Surrogate-model predictions

According to ML-predicted HSE06, a nearest-neighbor pair of a vacant In site and C in place of one In atom in bixbyite In2O3 has a pair binding energy (C_In(+1) + v_In(-1) → C_In–v_In(0)) of 1.64 eV. According to ML-HSE06, substitutional Ga on the Ti site with substitutional S on the O site as its nearest neighbour in rutile TiO2 has a binding energy with pair and constituents neutral of 1.11 eV. According to ML-predicted HSE06, the Cr_i defect immediately neighbouring Pd occupying one Si site in silicon has a pair binding energy for a Fermi level at the valence band's top of 0.45 eV. According to ML-predicted HSE06, a single Si atom replacing Zn next to a single As atom replacing Zn in wurtzite ZnO has a binding energy (positive if they attract) (Fermi level at the conduction band's bottom) of -0.82 eV. According to estimated HSE06, an oxygen atom occupying a selenium site beside a Ga_Zn substitution in zinc-blende ZnSe has a pair binding energy for a Fermi level at the valence band's top of 0.11 eV. At the ML-estimated HSE06 level, In at a Zr site paired with an Y atom occupying a Zr site in Hf0.5Zr0.5O2 in hafnia's polar orthorhombic form, with Hf and Zr in alternate (001) planes shows a binding energy of the pair in charge state -2 of -0.14 eV. According to estimated HSE06, a complex of one O atom in place of a host N atom and substitutional Ba on the B site at nearest-neighbour separation in h-BN (space group P63/mmc) has a pair binding energy at total charge -1 of 3.23 eV. According to ML-HSE06, a nearest-neighbor pair of the O vacancy and substitutional Cd on the Si sublattice in α-quartz SiO2 has a complex binding energy for total charge +2 of 2.92 eV. At the surrogate HSE06 level, C at an interstitial site paired with the O_N substitutional defect at nearest-neighbour distance in wurtzite AlN (space group P63mc) shows a stabilization energy of the pair in O_N(+1) + C_i(-1) → O_N–C_i(0) of 1.58 eV. At the ML-estimated HSE06 level, a nearest-neighbor pair of a Cu interstitial and W at a Hf site in monoclinic HfO2 shows a charge-conserving binding energy for W_Hf(0) + Cu_i(-1) → W_Hf–Cu_i(-1) of 0.8 eV. At the estimated HSE06 level, Ti on the Si sublattice as a nearest neighbour of a single Fe interstitial in 4H-SiC (space group P63mc) shows a binding energy (positive if they attract) (Fermi level at mid-gap) of 0.53 eV. At the ML-HSE06 level, Be substituting for Si paired with O at a site normally held by N at nearest-neighbour distance in β-Si3N4 (space group P63/m) shows a binding energy (positive if they attract) (Fermi level at mid-gap) of 2.6 eV. At the ML-HSE06 level, the 1NN complex of interstitial N with the As_Te substitutional defect in zinc-blende ZnTe shows a binding energy (positive if they attract) (Fermi level at the valence band's top) of 0.9 eV. At the surrogate HSE06 level, N substituting for O beside C substituting for Y in cubic Y2O3 shows a binding energy of the pair in charge state +2 of 1.99 eV. According to surrogate HSE06, substitutional magnesium on the germanium sublattice paired with a Te_Ge substitution in Ge-I has a Fermi-level-dependent binding energy at mid-gap of 1.54 eV. At the estimated HSE06 level, a single Cu interstitial directly beside interstitial K in theta-Al2O3 shows a charge-conserving binding energy for Cu_i(+2) + K_i(+1) → Cu_i–K_i(+3) of -0.81 eV. At the estimated HSE06 level, the Cu_Mg-Ge_Mg pair in rock-salt MgO shows a neutral binding energy of 1.18 eV. According to surrogate HSE06, a nearest-neighbor pair of an extra, interstitial nitrogen atom and beryllium replacing a zinc atom in InGaZnO4 (space group P2/m) (an ordered alloy) has a binding energy (positive if they attract) (Fermi level at the conduction band's bottom) of 0.51 eV. At the ML-predicted HSE06 level, a single H interstitial immediately neighbouring a single Zr atom replacing Mo in bulk 2H-MoS2 shows a binding energy (positive if they attract) (Zr_Mo(-2) + H_i(+1) → Zr_Mo–H_i(-1)) of 1.09 eV. According to ML-HSE06, the 1NN complex of Zr substituting for Hf with the Al-on-Si substitution in hafnon (HfSiO4) has a binding energy (positive if they attract) (Al_Si(+1) + Zr_Hf(0) → Al_Si–Zr_Hf(+1)) of 0.07 eV. According to estimated HSE06, the nearest-neighbour pair of the Y_Ga substitutional defect and the Zn_Ga substitutional defect in wurtzite GaN (space group P63mc) has an association energy for Y_Ga(0) + Zn_Ga(-1) → Y_Ga–Zn_Ga(-1) of 0.05 eV. At the ML-predicted HSE06 level, the V_O-Fe_i pair in alpha-quartz GeO2 shows a Fermi-level-dependent binding energy at mid-gap of 0.59 eV. According to surrogate HSE06, O at an interstitial site immediately neighbouring Cr at an interstitial site in zinc-blende CdTe has a binding energy when E_F lies at the valence band's top of 0.26 eV. At the ML-predicted HSE06 level, Be on Zr's site next to Ga on Zr's site in monoclinic ZrO2 shows a binding energy of the neutral pair of 1.2 eV. According to ML-predicted HSE06, the first-neighbour pair formed by Sr on the Ga sublattice and substitutional Zr on the Ga site in zinc-blende GaSb (space group F-43m) has a binding energy (positive if they attract) (Sr_Ga(-1) + Zr_Ga(+1) → Sr_Ga–Zr_Ga(0)) of 0.22 eV. At the surrogate HSE06 level, I on the F site paired with Y substituting for Ca in fluorite CaF2 shows an association energy for I_F(0) + Y_Ca(0) → I_F–Y_Ca(0) of 0.93 eV. According to surrogate HSE06, a nearest-neighbor pair of a Ga vacancy and Na at a Ga site in ZB GaAs has a pair binding energy at total charge -4 of -0.55 eV. At the ML-estimated HSE06 level, the Al_W-Ti_W complex in tungstenite (WS2) (space group P63/mmc) shows a binding energy of the -1 complex of 0.14 eV. According to estimated HSE06, the V_O defect immediately neighbouring a single Ni interstitial in β-Ga2O3 has a binding energy evaluated at mid-gap of -0.55 eV.